Source of all values: a machine-learned model estimating the named method's output, not calculations or measurements. Some random noise has been added.

Property: binding energy (positive if they attract) (between neutral defects); system: the (Mo_In–Co_i) defect complex in cubic In2O3; ML-predicted hybrid DFT (HSE06) value: about 0.1 eV.
With ML-predicted hybrid DFT (HSE06), the defect-pair binding energy (all species neutral, positive for attraction) for one chlorine atom in place of a host S atom and arsenic occupying one Mo site side by side in 1L-MoS₂ is 2.6 eV.
Checked the ML-predicted DFT (r2SCAN) bulk-to-interface transfer energy (dopant energy at the best interface site minus that in the semiconductor) for one scandium atom in an interstitial position sitting between the PdGa₅ film and the Si (110) surface (remark: an idealized interface) and got about -1.89 eV.
Turning to the C_i defect at the interface of Ni₂Ge on Si (110) (remark: an idealized interface), the ML-predicted DFT (r2SCAN) dopant segregation energy (best interface site relative to the semiconductor interior, negative if the interface is preferred) amounts to -1.87 eV.
Based on ML-predicted DFT (r2SCAN), the work of separation (relaxed separated slabs minus the joined interface, per unit area, with the impurity on its preferred side) for RuAl (110) on ReB₂ (101̄0) with a sheet density of 6.5e14 carbon atoms per cm² trapped beneath the film (remark: not checked against measurements) is estimated at 3.16 J/m².
What does ML-predicted hybrid DFT (HSE06) give for the binding energy E_b (energy released on pairing) for neutral pair from neutral constituents of Sc on Ga's site next to interstitial Nb in zinc-blende GaP (F-43m)? 1.2 eV.
When B on Si's site next to B on Si's site in zinc-blende SiGe (F-43m, an ordered alloy) is treated with ML-predicted hybrid DFT (HSE06), the pairing energy (> 0 is attractive) for neutral pair from neutral constituents is about -0.3 eV.
The binding energy (positive if they attract) (between neutral defects) for the arsenic-hafnium pair (As$_\text{Si}$–Hf$_\text{i}$) in silicon-I, according to ML-predicted hybrid DFT (HSE06), is 0.6 eV.
Evaluating the bulk-to-interface transfer energy (dopant energy at the best interface site minus that in the semiconductor) for magnesium substituting for Si at the plane of contact between IrGa and Si (110) (remark: an idealized interface) with ML-predicted DFT (r2SCAN) gives -4.3 eV.
The ML-predicted hybrid DFT (HSE06) result for the stepwise interstitial binding energy of the tantalum interstitial trapped by a monovacancy with one In substituted in its first shell in silicon-I (remark: all defects neutral) is 2.40 eV.
For the pairing energy for neutral pair from neutral constituents (> 0 is attractive) of the In_Ge-W_Ge associate in germanium, ML-predicted hybrid DFT (HSE06) yields -0.1 eV.
Turning to Ag on Si's site next to Zn on Hf's site in HfSiO4 (I41/amd), the ML-predicted hybrid DFT (HSE06) binding energy (neutral pair from neutral constituents, positive if bound) amounts to 0.22 eV.
For the Ti_Si-Nᵢ complex in β-Si₃N₄, we find the ML-predicted hybrid DFT (HSE06) binding energy (positive if they attract) (between neutral defects) to be 1.3 eV.
Turning to Ge containing interstitial chlorine attached to a vacancy whose nearest neighbours include four N, the ML-predicted hybrid DFT (HSE06) interstitial binding energy (relative to the existing neutral cluster and a distant neutral interstitial, positive if bound) amounts to 3.41 eV.
In ML-predicted hybrid DFT (HSE06), the binding energy (positive if they attract) (between neutral defects) associated with the Bi–Br complex (Bi_O–Br_O) in rutile germania is about 1.7 eV.
In this work, the dopant segregation energy for a single oxygen interstitial at the Nb/Ge (111) interface (remark: an idealized interface) at the ML-predicted DFT (r2SCAN) level is -2.1 eV.
For a nearest-neighbor Al_Si–Be_Si pair in diamond cubic Si, we find the ML-predicted hybrid DFT (HSE06) complex binding energy (neutral defects, energy cost of separating the pair) to be 0.51 eV.
